ML-r2SCAN gives NiTa/amorphous HfO2, interfacial oxygen 2 nm⁻² (remark: a learned potential made the glass) a unrelaxed work of separation of 3.27 J/m².
ML-r2SCAN predicts that crystalline MoWN2/amorphous Al2O3 (remark: a learned potential made the glass) has a unrelaxed work of separation of 1.90 J/m².